Surrogate-model predictions

At the estimated HSE06 level, Hf interstitial in the +2 charge state in SiC (4H) shows a migration enthalpy of 2.41 eV.